formula, space group, theory, ωp [eV]
Mo-Al compound MoAl6, #63, ML-DFT-r2SCAN, 3.24